Estimates, from a fitted model

Columns: ML-estimated atomic volume [Å³]; ML-estimated enthalpy of formation ΔH_f [eV/atom]
SnLiBTe₃ | 26.6 -0.32
CeAuIn4Ge2 (R-3m) | 23.5 -0.41
BaNa₉Gd₃Zn₂P₈ | 23.1 -0.88
NaCo2Mo2O10H3 (C2/m) | 11.49 -1.63
Sr₃EuZr₃F₂₁ (strontium europium zirconium fluoride) | 15.50 -4.10
LiScGe₂ (lithium scandium germanide) | 17.24 -0.62
tetragonal Eu-Pd compound EuPd (#123) | 24.6 -0.76
LiCuS (lithium copper sulfide) | 14.47 -0.90
AgH₄C₆Cl₂N₂ | 13.01 0.02
TlNdSe₂ (thallium neodymium selenide) | 30.0 -1.52
hexagonal Yb₃Ga₃Ge₂Au (#189) | 20.2 -0.70
Gd-In-Ni compound GdInNi₂ | 17.67 -0.40
Nd3LuCdSn | 29.2 -0.50
Zr₆CuI₁₂ (zirconium copper iodide) | 32.3 -1.01
Cd₃H₁₄N₂O₁₆Se₃ | 10.72 -0.94
YFe₃(BO₃)₄ | 9.82 -2.47
RbEuF4 | 16.93 -3.79
monoclinic Ge₂H₂Cr₂O₉ (#5) | 10.04 -1.87
orthorhombic TaAgS₇Se₂ (#63) | 23.3 -0.39
BrI₃Pt₃S | 28.1 -0.27
La9Fe2Te6P3O6 | 23.2 -2.39
Y-Ga-Ir compound Y₂Ga₃Ir | 19.30 -0.80
ScSr2PO6 | 11.66 -3.39
monoclinic SrPHO₄ (#14) | 12.09 -2.71